# Output of a DFT surrogate for possibly hypothetical materials (not calculations)

## rhombohedral Se<sub>2</sub>Sn<sub>2</sub>Zr<sub>3</sub> (space group R-3m, #166)
ML-HSE06 results
estimated band gap: 0.00 eV